formula	space group	case	functional	remark	result
PrScS3	Pnma, #62	-	ML-DFT-HSE06	4f levels left out	predicted band gap 2.46 eV
LaAl0.5Sc0.5O3/PbTiO3 heterojunction, (001) orientation, at the in-plane lattice constant of CaTiO3	-	-	an ML model of a dielectric-dependent hybrid + SOC	this method failed a lab check	barrier height for electrons going from the first layer to the second layer -2.86 eV
TaPdCu2(001) surface	P21/m, #11	-	ML-DFT-r2SCAN	-	surface formation energy 1.86 J m-2
TeTi3Sn(001) surface	Cmcm, #63	-	ML-DFT-r2SCAN	-	surface formation energy 1.08 J m-2
In–Ga–O glass (28.4 at.% In, 11.6 at.% Ga and 60 at.% O)	-	-	ML-r2SCAN+rVV10	a learned potential made the glass	energy of formation -1.84 eV atom⁻¹
LiY2AgCd8S12	C2, #5	temperature: 300	ML-DFT-r2SCAN	-	isotopically pure average lattice thermal conductivity at 300 K (r2SCAN, BTE) 1.17 W/(m·K)
silver selenide	Pn-3m, #224	-	ML-DFT-HSE06	-	predicted band gap 1.85 eV
Al3GaSi5As6	P-43m, #215	diffusion of interstitial aluminum, ion charge: 3, path: the easiest	ML-r2SCAN on a learned potential's paths	-	migration barrier 0.89 eV
Se17H10F4N2	P-1	-	ML-r2SCAN+rVV10	-	predicted band gap 1.71 eV
MgBeO2	P3m1, #156	aluminum-for-beryllium substitution	ML-DFT-HSE06	further charges may be stable	(+/0) charge transition level above the VBM 5.91 eV
RbCuUS3	Cmcm, #63	-	ML-r2SCAN+rVV10	-	E_form -1.49 eV atom⁻¹
Nb3N2Bi2	R-3m, #166	-	ML-DFT-r2SCAN	-	predicted band gap 0.00 eV